Surrogate-model predictions

At the ML-estimated HSE06 level, a nearest-neighbor pair of Ti replacing a Hf atom and I substituting for O in monoclinic HfO2 (P21/c) shows an association energy for I_O(+3) + Ti_Hf(0) → I_O–Ti_Hf(+3) of 1.11 eV.